Approximate values: calculated results with some random noise added.

This section concerns PtSTe on WTe2, whose band offset CBM(PtSTe) − CBM(WTe₂) in approximate r2SCAN+rVV10 with HSE06 band edges is about 0.55 eV.
Approximate DFT-HSE06 puts the (+1/0) level's depth below the conduction band minimum for a Si-site vacancy complexed with substitutional P on the Ge site in zincblende Si₀.₅Ge₀.₅ (an ordered alloy) at 1.33 eV.
Q: What is the approximate r2SCAN+rVV10 with HSE06 band edges band offset VBM(SnSe₂) − VBM(Mg(OH)₂) for 1L-Mg(OH)₂/1L-SnSe₂ (remark: unreliable, as it has next to no gap; this method failed a lab check: barrier for holes)? A: about -0.25 eV.
System: Pm-3m LaAlO3(110) on Fm-3m PbSe(110); functional: approximate r2SCAN+rVV10 with HSE06 band edges; band offset VBM(LaAlO₃) − VBM(PbSe): about -2.6 eV.
Evaluating the 3D migration barrier for Hf hopping between interstitial positions in ordered zincblende Si₀.₅Ge₀.₅ (singly positive, unpaired electrons: 3) (remark: If the spin changes on the way, to 1 unpaired electrons, the barrier in r2SCAN could be as low as 1.88 eV; If the spin changes on the way, to 1 unpaired electrons, the barrier in HSE06 could be as low as 1.95 eV) with approximate DFT-HSE06 gives 2.20 eV.
The approximate DFT-r2SCAN value of the segregation energy from bulk Ge for Na as an interstitial at the interface of Ge on Si(001) (1.69×10¹⁴ per cm²) is -0.08 eV.
For the average segregation energy per defect for a (21-30) grain boundary in Ru with O in hole 1, the approximate DFT-r2SCAN value is -2.01 eV.
The approximate DFT-r2SCAN result for the ΔG_seg (bulk → GB) of Ge in an hcp Co matrix (T = 550 K) is 0.03 eV.
Within the approximate DFT-HSE06 approximation, the highest saddle-point energy for solute jumps for diffusion of Mg-site Na via Mg vacancies in rocksalt magnesia (triply negative) (remark: The guest and the vacancy have formal charges of one sign, so they may repel, and be kept together only by the definition) takes the value 1.77 eV.
In this work, the minimum segregation energy for ruthenium in gold at 750 K at the approximate DFT-r2SCAN level is -0.12 eV.
